Surrogate-model predictions

{"compound": "diamond (C)", "system": "Ge_C-O_i complex", "method": "surrogate HSE06", "binding energy (positive if they attract) (Ge_C(0) + O_i(0) → Ge_C–O_i(0)) [eV]": 0.03}
{"compound": "2H-MoS2", "system": "Hf on Mo's site next to Nb on Mo's site", "method": "ML-estimated HSE06", "binding energy (positive if they attract) (Fermi level at mid-gap) [eV]": -0.61}
{"compound": "c-In2O3", "system": "Ca_In-Hf_In complex", "method": "ML-HSE06", "binding energy (Fermi level at the conduction band's bottom) [eV]": 0.54}
{"compound": "argutite (GeO2)", "system": "first-neighbour pair formed by the Br-on-O substitution and an interstitial F atom", "method": "estimated HSE06", "defect-pair binding energy for Br_O(+2) + F_i(+1) → Br_O–F_i(+3) [eV]": 0.54}